Estimates, from a fitted model

compound | ML-estimated enthalpy of formation from the elements [eV/at.]
Cl3H2Li, -1.2
ErI, -1.1
MoN3Na3, -0.47
Mg2Tl2O5, -1.8
Lu4O12Ti3, -3.6
Rb3Ag(MoO4)2, -1.9
BF8Li2Yb, -3.6
P-3m1 Co2F6Sn, -2.3
HoOs3, -0.15
ClF2NaO2, -1.0
Hf2MoO6, -3.2
Ga2Mg4S5Se2, -1.4
As2O, -0.66
Cs5F15Fe3LuNa, -3.1
AlMoO4, -2.6
As4F2O5, -1.6
In3Sc5, -0.53
O4PTa, -2.8
P63/mmc BiCa, -0.9
Cd5Cl22Zr3, -1.7
Hg3Sn, -0.02
Br4CuNa2, -1.3
Ag2Sb, 0.01
K2H3OF3, -2.1
In3Ti, -0.18
CdClF, -1.9
BaCeMo3O16Zr2, -2.8
As2K2O12Sr3W, -2.5
Ag6O13Ru3Si2, -1.2
Hg11Nd, -0.17
Be22Mo, -0.08
ClO7Sb5, -1.4